Properties predicted by machine learning for materials that may not exist:

Sr₆Fe₅Cu₅Si₆Rh₆O₃₇ in #11; ML-r2SCAN+U; electron effective mass m*: 12.0 m0
Dy₃CoAlS₇ (dysprosium cobalt aluminum sulfide) in #173, (0001) surface, from the bulk band edges; ML-r2SCAN+rVV10 (remark: 4f levels left out); valence band maximum below the vacuum level: 5.78 eV